ML estimates for known or invented materials (not simulated directly)

tetragonal CuNb5Sb3 (P4/nmm) by ML-r2SCAN => E 154 GPa
cubic Ir3MgMn8Nb3Ta (Fm-3m) by ML-r2SCAN => magnitude of the spin polarization at the Fermi level 2 %
CaInF5 (C2/c) by ML-r²SCAN+U shifted to the HSE06 gap => Abbe's number 85
hexagonal Fe10Nd3P18Ti5 (P-6m2) by ML-r2SCAN (remark: 4f moments left out) => current spin polarisation P 3 %